At the ML-r²SCAN+rVV10 level, Mo(110) on Re-ended ReB2(0001) (rhenium diboride structure) (remark: this method failed a lab check) shows a work of interfacial separation per unit area of 5.74 J/m².
At the ML-GGA-PBEsol level, the (010) facet of NbCrMo₃C₅ (Amm2) shows a workfunction of 4.30 eV.